In0.5625Al0.4375As0.8125P0.1875/MgSe heterostructure, coherently strained to (001)-oriented InP | ML-HSE06 + SOC (remark: this method failed a lab check) | electron barrier from the first layer into the second 0.46 eV
In0.25Ga0.75As0.3125Sb0.6875/CdSe heterostructure, coherently strained to (001)-oriented GaSb | ML-HSE06 + SOC (remark: this method failed a lab check) | electron barrier from the first layer into the second -0.23 eV
GaAs1−xPx (x = 0.6875)/In0.3125Al0.5625Ga0.125P heterostructure, coherently strained to (001)-oriented In0.7Al0.3As | ML-HSE06 + SOC (remark: this method failed a lab check) | electron barrier from the first layer into the second 0.16 eV
GaAs1−xPx (x = 0.0625)/AlP heterostructure, coherently strained to (001)-oriented GaP | ML-HSE06 + SOC (remark: this method failed a lab check) | electron barrier from the first layer into the second -0.58 eV
InxAl1−xN (x = 0.3125)/InxAl1−xN (x = 0.0625) heterostructure, coherently strained to (0001)-oriented GaN | ML-HSE06 + SOC (remark: this method failed a lab check) | electron barrier from the first layer into the second 1.24 eV
Ge1−xSnx (x = 0.125)/Si1−xGex (x = 0.53125) heterostructure, coherently strained to (001)-oriented InP | ML-HSE06 + SOC (remark: this method failed a lab check) | electron barrier from the first layer into the second -0.03 eV
InxGa1−xP (x = 0.6875)/Al0.5625Ga0.4375As0.5625P0.4375 heterostructure, coherently strained to (001)-oriented InP | ML-HSE06 + SOC (remark: this method failed a lab check) | electron barrier from the first layer into the second 0.18 eV
InxGa1−xAs (x = 0.9375)/MgSe1−xTex (x = 0.125) heterostructure, coherently strained to (001)-oriented InP | ML-HSE06 + SOC (remark: this method failed a lab check) | electron barrier from the first layer into the second 1.22 eV
ZnSe/InP1−xSbx (x = 0.3125) heterostructure, coherently strained to (001)-oriented In0.375Al0.625As | ML-HSE06 + SOC (remark: this method failed a lab check) | electron barrier from the first layer into the second -0.35 eV
In0.125Al0.75Ga0.125N/Al0.625Ga0.375N on Al0.25Ga0.75N(0001) | ML-HSE06 + SOC (remark: this method failed a lab check) | electron barrier from the first layer into the second 0.29 eV
Si0.125Ge0.875/Al0.5625Ga0.4375As on GaAs(001) | ML-HSE06 + SOC (remark: this method failed a lab check) | electron barrier from the first layer into the second 0.23 eV
GaP1−xSbx (x = 0.0625)/InxAl1−xP (x = 0.5) heterostructure, coherently strained to (001)-oriented InP | ML-HSE06 + SOC (remark: this method failed a lab check) | electron barrier from the first layer into the second 0.26 eV
Ge/In0.4375Ga0.5625P on GaAs(001) | ML-HSE06 + SOC (remark: this method failed a lab check) | electron barrier from the first layer into the second 0.23 eV
InxGa1−xAs (x = 0.9375)/Si1−xGex (x = 0.28125) heterostructure, coherently strained to (001)-oriented Si | ML-HSE06 + SOC (remark: this method failed a lab check) | electron barrier from the first layer into the second 0.31 eV
InxGa1−xAs (x = 0.0625)/InxAl1−xP (x = 0.125) heterostructure, coherently strained to (001)-oriented GaAs | ML-HSE06 + SOC (remark: this method failed a lab check) | electron barrier from the first layer into the second -0.11 eV
InxGa1−xAs (x = 0.4375)/Al0.625Ga0.375As0.5625Sb0.4375 heterostructure, coherently strained to (110)-oriented AlAs | ML-HSE06 + SOC (remark: this method failed a lab check) | electron barrier from the first layer into the second 0.39 eV